Estimated by a model fitted to DFT

- cubic TmIn3 (111)/trigonal Ho2O2Se (0001): estimated r2SCAN+rVV10 (remark: this method failed a lab check: work of separation) work of separation (WoS) 1.12 J m⁻²
- Ta(110) on LiF(001) (rock salt structure): estimated r2SCAN+rVV10 (remark: this method failed a lab check: a work of adhesion's change between two substrates) interfacial cleavage energy 0.38 J m⁻²
- TiN (001) in contact with LaScO3 (010) (orthorhombic perovskite type): estimated r2SCAN+rVV10 (remark: this method failed a lab check: a work of adhesion's change between two substrates) interfacial cleavage energy 1.59 J m⁻²
- R-3m GeSb2Te4(0001) on Cmc21 BaZnF4(110): estimated r2SCAN+rVV10 work of separation (WoS) 0.25 J m⁻²
- cubic Pd (100)/hexagonal Si3N4 (10-10): estimated r2SCAN+rVV10 (remark: this method failed a lab check: work of separation) work of separation (WoS) 2.75 J m⁻²
- cubic ZrRu (100)/rhombohedral BaSiF6 (10-10): estimated r2SCAN+rVV10 (remark: this method failed a lab check: work of separation) work of separation (WoS) 0.71 J m⁻²
- tetragonal Mn2Au (110)/cubic ScPt (110): estimated r2SCAN+rVV10 work of separation (WoS) 2.53 J m⁻²
- cubic CoAl (110)/rhombohedral Cs2O (0001): estimated r2SCAN+rVV10 (remark: this method failed a lab check: work of separation) work of separation (WoS) 0.47 J m⁻²
- Pm-3m VTc(111) on Fddd TiGe2(010): estimated r2SCAN+rVV10 work of separation (WoS) 4.21 J m⁻²
- tetragonal K2PdCl4 (001)/rhombohedral Ga3PO7 (11-20): estimated r2SCAN+rVV10 work of separation (WoS) 0.74 J m⁻²
- R-3m RbHoSe2(10-14) on F-43m CdS(110): estimated r2SCAN+rVV10 work of separation (WoS) 0.62 J m⁻²
- cubic ScSe (100)/cubic TbMg (100): estimated r2SCAN+rVV10 work of separation (WoS) 2.01 J m⁻²